Estimates, from a fitted model

For each compound: ML-estimated characteristic Debye temperature [kelvin]; ML-estimated average volume per atom [Å³]; ML-estimated highest optical mode frequency [cm⁻¹]
Au4CdGd: 179, 19.36, 180
Li2.8Mg3.2: 367, 21.6, 330
AuH5C6Se: 193, 12.30, 3300
Ge4Pt3: 247, 17.02, 240
Bi2La: 157, 32.0, 120
Sr2CuTe0.22W0.78O6: 370, 12.42, 850
Se4V2O: 197, 20.6, 650
V0.17Ta0.83B2: 687, 8.73, 880